Machine-learning estimates, not calculations

Formula, Theory, Remark, Work of separation (WoS) [J/m2]
Sm(0001) [P63/mmc] deposited on LuVO4(100) [I41/amd], ML-predicted r2SCAN+rVV10, this method failed a lab check: work of separation, 2.11
C2/c CaGa4O7(100) on Pm-3m TlCl(110), ML-predicted r2SCAN+rVV10, -, 0.71
SiO2(101) [I-42d] deposited on CaBr2(110) [Pnnm], ML-predicted r2SCAN+rVV10, -, 1.51
LaSeF(10-10) [P63/mmc] deposited on CaCN2(01-12) [R-3m], ML-predicted r2SCAN+rVV10, -, 0.53
Ba2ZnN2(001) [I4/mmm] deposited on Sr2In2O5(100) [Ima2], ML-predicted r2SCAN+rVV10, -, 2.12
P21/c Pd7Se2(10-1) on Fm-3m BaO(100), ML-predicted r2SCAN+rVV10, this method failed a lab check: work of separation, 1.15
HfRu(100) [Pm-3m] deposited on SrAgP(0001) [P63/mmc], ML-predicted r2SCAN+rVV10, this method failed a lab check: work of separation, 2.63
LiO(0001) [P63/mmc] deposited on CuInS2(101) [I-42d], ML-predicted r2SCAN+rVV10, -, 0.47